{"compound": "tetragonal Cs₂HgSnS₄", "space_group": "I4̄2m", "method": "ML-r²SCAN+rVV10", "isotropic average of the lattice thermal conductivity tensor at 300 K without isotopic disorder (phonon Boltzmann equation, r2SCAN meta-GGA) [W m-1 K-1]": 0.87}
{"compound": "orthorhombic Ba₇TeSe₅", "space_group": "Cmcm", "method": "ML-r²SCAN+rVV10", "shear modulus G [GPa]": 17.6}